Learned estimates of DFT results for known or invented materials (not first-principles results)

| compound | space group | theory | CBM effective mass [m_0] |
|---|---|---|---|
| CrN₆Sr₇ | Pbcn | ML-DFT-r2SCAN | 3 |
| C₁₀H₈Ra₂N₄F₄ | C2/m | ML-r2SCAN+rVV10 | 4 |
| Mo₁₈Nb₃S₄₇Tc₄ | P3 | ML-r2SCAN+rVV10 | 5 |
| thulium pyrogermanate | I4̄3m | ML-DFT-r2SCAN | 0.4 |
| N₂O₇W | P2₁ | ML-r2SCAN+rVV10 | 5 |
| AsSc₃Se₆ | P6₃22 | ML-r2SCAN+rVV10 | 0.8 |
| Br₆KTl₂U | R3 | ML-r2SCAN+U+rVV10 | 2.3 |
| AlBr₈InV | P1 | ML-r2SCAN+U+rVV10 | 1.4 |
| PbSi17O36 | I-4 | ML-DFT-r2SCAN | 1.6 |
| CuF₂La | R3̄m | ML-DFT-r2SCAN | 0.8 |
| Cd₂CsP₂Rb | P3̄m1 | ML-r2SCAN+rVV10 | 0.12 |
| CaFHO | P2₁2₁2₁ | ML-DFT-r2SCAN | 0.5 |
| Bi₁₀Ge₆Sn₄Te₂₅ | P3̄m1 | ML-r2SCAN+rVV10 | 0.25 |
| Ge₂O₅Sr | Cmce | ML-HSE06 with spin-orbit coupling where it matters, over all directions | 0.3 |
| H₂₂C₃₁N₂O₇ | P1̄ | ML-r2SCAN+rVV10 | 10 |
| Al₂Ca₆Ga₅N₁₁ | P222 | ML-r2SCAN, without spin-orbit coupling, over all directions | 0.3 |
| CsF₅Li₂Sn | P4/mmm | ML-DFT-r2SCAN | 0.8 |
| C₁₇H₁₂BrF₅Y₂ | P1 | ML-r2SCAN+rVV10 | 5 |
| Mn₄N₁₂P₆Se | I4̄3m | ML-DFT-r2SCAN | 3 |
| AgGaTe2 | I-42d | ML-r2SCAN+rVV10 | 0.08 |
| Na₃O₈V₂Yb | Fdd2 | ML-DFT-r2SCAN | 48 |
| Cl₂Ho₂I₂Li₂Sn | P1̄ | ML-r2SCAN+rVV10 | 0.5 |
| Sn5TeS4 | Cmc21 | ML-DFT-r2SCAN | 0.4 |
| ordered In₀.₇₅Al₀.₂₅Se | P3m1 | ML-DFT-r2SCAN | 0.25 |
| Cl₂OOs | Immm | ML-r2SCAN+rVV10 | 0.3 |
| AlAuS₂ | R3̄m | ML-DFT-r2SCAN | 0.3 |
| cesium nitrite | Cm | ML-DFT-r2SCAN | 8 |
| Be₆Cd₂MgSe₁₂Sr₃ | I4₁/amd | ML-r2SCAN+rVV10 | 0.5 |
| Cs6ScSb3 | P21/m | ML-r2SCAN+rVV10 | 0.9 |
| Ge₂MgO₈Sr₃ | P2₁/m | ML-DFT-r2SCAN | 0.4 |
| BiCl₁₁Cs₄Th | P3̄ | ML-r2SCAN+rVV10 | 6 |
| C₇H₅KO₅S | P1̄ | ML-r2SCAN+rVV10 | 6 |